Task: estimate the ML-r²SCAN result for LiDySe2 (space group Pnma).
Answer: mean phonon frequency 159 cm-1

Q: What does ML-r²SCAN give for Ti3IrRhIn3 (space group P-6)?
A: The net moment is 0.000 μB/atom.

Task: estimate the ML-r²SCAN result for LaScV2O8 (space group I-4).
Answer: volume 12.0 Å³/atom

Task: estimate the ML-r²SCAN result for RhCu2 (space group C2/m).
Answer: permittivity at 633 nm (ε2) 24.8